Estimated by a model fitted to DFT

| Compound | Functional | Remark | W_sep [J/m2] |
|---|---|---|---|
| diamond-structured C (001) covered by Pb (111) | estimated r2SCAN+rVV10 | this method failed its lab check | 1.35 |
| P21/c Pd7Se2(100) on Cmc21 Si2N2O(100) | estimated r2SCAN+rVV10 | this method failed a lab check: work of separation | 2.23 |
| cubic AlP (100) with a hexagonal CuScO2 (11-20) overlayer | estimated r2SCAN+rVV10 | - | 2.23 |
| orthorhombic CaH2 (001) with a bcc K (110) overlayer | estimated r2SCAN+rVV10 | this method failed a lab check: work of separation | 0.39 |
| δ-Ni2Si (100) with an orthorhombic Zr2Se (110) overlayer | estimated r2SCAN+rVV10 | - | 3.9 |
| tetragonal Ni2B (110) with a cubic V3Sn (100) overlayer | estimated r2SCAN+rVV10 | - | 4.37 |
| B-terminated HfB2 (0001) covered by Mg (0001) | estimated r2SCAN+rVV10 | this method has passed no lab check, and failed one on pairs that react | 3.73 |
| tetragonal CuMnAs (100) with a tetragonal Cr5B3 (112) overlayer | estimated r2SCAN+rVV10 | - | 4.06 |
| rhombohedral RbLuSe2 (10-14) with a trigonal Ta2C (10-10) overlayer | estimated r2SCAN+rVV10 | this method failed a lab check: work of separation | 1.35 |
| trigonal ThCu2P2 (10-11) with a tetragonal Tb2O2Te (102) overlayer | estimated r2SCAN+rVV10 | - | 1.13 |
| antifluorite Rh2P (100) with a MAX-phase Zr2InN (0001) overlayer | estimated r2SCAN+rVV10 | - | 5.79 |
| orthorhombic Ca3SiO (001) with a β-Mn-type Mo3Al2C (110) overlayer | estimated r2SCAN+rVV10 | this method failed a lab check: work of separation | 1.84 |